compound, symmetry, method, B0 [GPa]
rhombohedral Sr₆MgSn(BO₃)₆, No. 148, ML-DFT (r2SCAN), 88